Calculated results with some random noise added

[approximate HSE06] β-Si3N4, O_i defect directly beside a single C atom replacing N (remark: the host may rearrange around C_N–O_i(-3)): (-1/-3) level measured from the valence band maximum = 4.16 eV
[approximate HSE06] β-Ga2O3, substitutional Hf on the Ga site and the O interstitial on neighbouring sites: +2/+1 ionization level above the VBM = 0.91 eV
[approximate HSE06] low quartz (SiO2), C in place of one O atom paired with a Mg atom occupying a Si site (remark: C_O–Mg_Si(-3) may not be converged): ε(-2/-3) referenced to the valence band edge = 6.66 eV
[approximate HSE06] monoclinic HfO2 in P21/c, S occupying one O site adjacent to the W_Hf substitutional defect (remark: a level of S_O–W_Hf may be missing): thermodynamic +1/0 level above the valence band = 3.35 eV
[approximate HSE06] Si-I, Pd_Si-H_i complex: 0/-1 level relative to the VBM = 0.82 eV
[approximate HSE06] bulk 2H-WS2, C_S substitutional defect directly beside N on the S sublattice (remark: C_S–N_S(-2) has its parts in two layers): (-1/-2) level measured from the valence band maximum = 1.23 eV
[approximate HSE06] HfZrO4 in Pc, substitutional N on the O sublattice next to Ta on the Hf site, an ordered alloy (remark: some electrons of N_O–Ta_Hf(-4) may be the host's own; some electrons of N_O–Ta_Hf(-5) may be the host's own; N_O–Ta_Hf(-5) may not be converged): -4/-5 level relative to the VBM = 5.4 eV
[approximate HSE06] α-Al2O3, Mg on Al's site next to Ti on Al's site: energy of the -1/-2 transition above the valence band top = 7 eV
[approximate HSE06] wurtzite GaN, empty Ga lattice site with Fe substituting for Ga as its nearest neighbour: 0/-1 charge-state transition energy above the VBM = 1.48 eV
[approximate HSE06] hexagonal La2O3 in P-3m1, Al replacing a La atom next to an Al atom occupying a La site (remark: some electrons of Al_La–Al_La(-2) may be the host's own): ε(0/-2) − E_V = 4.72 eV
[approximate HSE06] monoclinic ZrO2, Ca at a site normally held by Zr paired with one Cl atom in place of a host O atom at nearest-neighbour distance: transition level above valence band (-1/-2) = 4.83 eV
[approximate HSE06] 2H-WSe2, chlorine at a selenium site paired with a hydrogen interstitial: transition level above valence band (0/-1) = 1.2 eV
[approximate HSE06] sphalerite ZnSe, substitutional indium on the zinc sublattice beside aluminum on the zinc site: ε(+2/0) − E_V = 2.12 eV
[approximate HSE06] orthorhombic Si2N2O, F at a site normally held by O paired with the O monovacancy at nearest-neighbour distance: +1/-1 ionization level above the VBM = 3.46 eV
[approximate HSE06] wurtzite ZnO, Ag in place of one Zn atom next to a missing Zn atom: location of ε(+1/0) above the valence band edge = 0.32 eV
[approximate HSE06] SiGe, ordered as zinc blende (the real alloy is random), interstitial H as a nearest neighbour of a single P atom replacing Si (remark: P_Si–H_i(+2) can rearrange into a lower defect): thermodynamic +2/0 level above the valence band = 0.03 eV